Calculated results with some random noise added

The 1NN complex of substitutional Si on the Hf site with C substituting for O in HfO2 in Pca21 was studied in approximate HSE06, where its binding energy of the complex formed via C_O(-2) + Si_Hf(0) → C_O–Si_Hf(-2) equals 1.75 eV.